# Approximate values from a learned model (not simulated directly)

| Crystal | Method | Remark | Work of separation [J/m²] |
|---|---|---|---|
| Fm-3m Ca(100) on Pbam PbZrO3(001) | ML-r²SCAN+rVV10 | this method failed a lab check | 2.18 |
| LiZn(111) (Fd-3m) deposited on InGaO3(0001) (P63/mmc) | ML-r²SCAN+rVV10 | this method failed a lab check | 1.77 |
| Nb4O5(100) (P42/nmc) deposited on thorium monotelluride (110) (Pm-3m) | ML-r²SCAN+rVV10 | this method failed a lab check | 2.85 |
| krypton difluoride (101) (I4/mmm) deposited on niobium phosphide (101) (I41md) | ML-r²SCAN+rVV10 | this method failed a lab check | 4.46 |
| I4/mmm Sr4As2O(001) on Pmc21 ScAlN2(100) [wurtzite (11-20)] | ML-r²SCAN+rVV10 | this method failed a lab check | 1.17 |
| calcium oxide (100) (Fm-3m) deposited on antimony trisulfide (101) (Pnma) | ML-r²SCAN+rVV10 | this method failed a lab check | 0.35 |
| NbRu(111) (P4/mmm) deposited on beryllium selenide (100) (F-43m) | ML-r²SCAN+rVV10 | this method failed a lab check | 2.30 |
| barium metaplumbate (121) (Imma) deposited on titanium carbide (100) (Fm-3m), coincidence cell 2 | ML-r²SCAN+rVV10 | this method failed a lab check | 2.32 |
| Nb4AlC3(0001) (P63/mmc) deposited on CoGa3(100) (P42/mnm) | ML-r²SCAN+rVV10 | this method failed a lab check | 3.78 |
| lanthanum(0001) (P63/mmc) deposited on tungsten diselenide (0001) (P63/mmc) | ML-r²SCAN+rVV10 | this method failed a lab check | 1.11 |
| Ti2Se(010) (Pnnm) deposited on bismuth niobate (010) (Pnna) | ML-r²SCAN+rVV10 | this method failed a lab check | 2.38 |
| indium phosphate (011) (Cmcm) deposited on arsenic telluride (001) (C2/m) | ML-r²SCAN+rVV10 | this method failed a lab check | 0.40 |
| P63/mmc Co(10-10) on C2/c Ta2O5(100) | ML-r²SCAN+rVV10 | this method failed a lab check | 1.39 |
| Fm-3m Xe(110) on Fd-3m Si(100) | ML-r²SCAN+rVV10 | this method failed a lab check | 0.17 |
| P63/mmc MgMoN2(0001) on P-31m Ta2N(10-10) | ML-r²SCAN+rVV10 | this method failed a lab check | 3.64 |
| gallium phosphide (110) (F-43m) deposited on BaCu2S2(100) (Pnma) | ML-r²SCAN+rVV10 | this method failed a lab check | 1.15 |
| P63/mmc Zr2N2S(0001) on P42/mnm SnO2(110) | ML-r²SCAN+rVV10 | this method failed a lab check | 1.29 |
| MgPSe3(0001) (R-3) deposited on hafnium oxide (100) (Pca21) | ML-r²SCAN+rVV10 | this method failed a lab check | 0.35 |
| ruthenium(10-11) (P63/mmc) deposited on neodymium oxytelluride (103) (I4/mmm) | ML-r²SCAN+rVV10 | this method failed a lab check | 1.89 |
| sodium chloride (100) (Fm-3m) deposited on titanium dioxide (101) (I41/amd), coincidence cell 3 | ML-r²SCAN+rVV10 | this method failed a lab check | 0.36 |
| lithium cobalt oxide (10-14) (R-3m) deposited on NbGa3(001) (I4/mmm), coincidence cell 3 | ML-r²SCAN+rVV10 | this method failed a lab check | 2.24 |
| barium zirconate (100) (Pm-3m) deposited on vanadium diboride (10-11) (P6/mmm) | ML-r²SCAN+rVV10 | this method failed a lab check | 1.41 |
| AlGa3N4(010) (Cm) [wurtzite (11-20)] deposited on Si2CN4(100) (Aea2) | ML-r²SCAN+rVV10 | this method failed a lab check | 1.68 |
| radium(111) (Im-3m) deposited on cadmium sulfide (110) (F-43m) | ML-r²SCAN+rVV10 | this method failed a lab check | 1.53 |